Estimates, from a fitted model

# ML-estimated transverse velocity [km/s]; ML-estimated energy of formation [eV/atom]
Ti0.2Ge0.8O2 = 4.5 -2.19
tetragonal Ba11Ge10 [I4/mmm] = 1.9 -0.64
rhombohedral I3Sc [R-3] = 1.5 -1.40
Be2Si0.97Ge0.03O4 = 5.7 -3.13
FeHfW = 2.4 -0.19
AsTi3 = 3.4 -0.71
WSO [P-1] = 2.7 -1.40
HO2P = 2.1 -1.64